Predictions of a model fitted to DFT:

With ML-r2SCAN+rVV10, we obtain for KBiSe<sub>2</sub> (space group Fd-3m) a formation energy of -0.9 eV per atom. With ML-r2SCAN+rVV10, we obtain for Ba<sub>4</sub>Te<sub>3</sub>Se (space group P2/c) (remark: without LO-TO splitting) a highest zone-center phonon of 130 cm⁻¹. Calculations on Sr2(SO4)2·H2O (space group P3121) with ML-r²SCAN yield a predicted band gap of 6.4 eV. Calculations on a-AlZrON (30.5 at.% Al, 10.7 at.% Zr, 42.4 at.% O and 16.5 at.% N) with ML-r2SCAN+rVV10 (remark: a learned potential made the glass) yield a density of 3.9 g/cm³. Calculations on Lu<sub>2</sub>CuIn<sub>7</sub> (space group P4mm) with ML-r²SCAN yield a formation energy of -0.3 eV per atom. Calculations on amorphous indium tin aluminum gallium oxide (Sn/(In+Sn+Al+Ga) = 0.13, Al/(In+Sn+Al+Ga) = 0.1, Ga/(In+Sn+Al+Ga) = 0.07) with ML-r2SCAN+rVV10 (remark: a learned potential made the glass) yield a formation energy of -1.9 eV/atom. With ML-r²SCAN, we obtain for GaNi<sub>2</sub>Ir<sub>5</sub>Pd (space group Fmmm) a shear modulus of 123 GPa. With ML-r2SCAN+rVV10, we obtain for ScSi(010) on ZrTe<sub>3</sub>(001) (remark: this method failed a lab check) a work of separation of 1.2 J/m². With ML-r²SCAN, we obtain for YSbO<sub>3</sub> (space group Pnma) (at 300 kelvin) an isotopically pure lattice thermal conductivity of 4 W/(m K). Calculations on LaPd<sub>4</sub>Al (space group Cmmm) with ML-r2SCAN, quasi-harmonic to first order yield a mean linear thermal expansion at 300 K by r2SCAN of 12 10⁻⁶/K. With ML-r2SCAN+D3, we obtain for a-Se-Ge-Te-As-S (20 at.% Ge, 17 at.% Te, 7 at.% As and 6 at.% S, balance Se) (remark: a learned potential made the glass) a formation energy of -0.1 eV/atom. Calculations on β-AlIn0.5Ga0.5O3/β-Al0.5In0.5GaO3 on β-Al0.5Ga1.5O3(001) with an ML model of a dielectric-dependent hybrid with spin–orbit coupling (remark: this method failed a lab check) yield a hole barrier from the first layer into the second of -0.2 eV.